At the ML-r²SCAN level, a triclinic ScSnSbS₅(211) slab [P-1] shows a surface energy of 0.22 J/m².